Neural-network predictions:

When Pbam PbZrO3(011) on Fm-3m K2O(111) is calculated with ML-r2SCAN+rVV10 with HSE06 band edges, the valence band offset ΔEv (positive if lower in K2O) is -1.83 eV.
We ran ML-r2SCAN+rVV10 on W-Sr-O-N glass (cation ratio W:Sr = 64:36, N/(N+O) = 0.42) (remark: a learned potential made the glass) and found that its density is 6.63 g/cm3.
When Ti4PtZn(102) in P4/mmm is calculated with ML-r²SCAN, the workfunction is 4.10 eV.
We ran ML-r2SCAN+rVV10 on the As–P exchange defect in ordered InP0.125As0.875 in F-43m (charge: 0) and found that its antisite pair formation energy (nearby sites) is -0.08 eV.
We ran ML-r2SCAN+rVV10 on a stack of two GaSnSe monolayers (remark: this method failed a lab check) and found that its work of separation is 0.258 J m-2.
We ran ML-r2SCAN+rVV10 on Pnnm Pd2B(101) on Pm-3n Mo3Ga(100), fit 3 (remark: this method failed a lab check) and found that its work of separation is 3.87 J m-2.
When ErSb on AlP(001) is calculated with ML-r²SCAN, the interface energy E_int is 0.67 J m-2.
We ran ML-r²SCAN on LiCa3Ta3O11 in Pnma and found that its mh is 4.7 mₑ.